{"formula": "NiVSe2", "sg": "#187", "xc": "ML-r²SCAN", "modulus of rigidity (G) [GPa]": 52}
{"formula": "SrMgP2O7", "sg": "#2", "xc": "ML-r²SCAN", "modulus of rigidity (G) [GPa]": 41.9}
{"formula": "Co12As5", "sg": "Fd-3m", "xc": "ML-r²SCAN", "modulus of rigidity (G) [GPa]": 74}
{"formula": "YZrTi4Pd2N2", "sg": "#123", "xc": "ML-r²SCAN", "modulus of rigidity (G) [GPa]": 85}
{"formula": "AgCuSmF6", "sg": "#15", "xc": "ML-r²SCAN", "modulus of rigidity (G) [GPa]": 14.9}
{"formula": "Sr10V6Ag6P21O11", "sg": "#187", "xc": "ML-r²SCAN", "modulus of rigidity (G) [GPa]": 40.3}
{"formula": "Ti2RuRh", "sg": "P4/mmm", "xc": "ML-r²SCAN", "modulus of rigidity (G) [GPa]": 79}
{"formula": "Ba5PaBiN6", "sg": "P-1", "xc": "ML-r²SCAN", "modulus of rigidity (G) [GPa]": 24.0}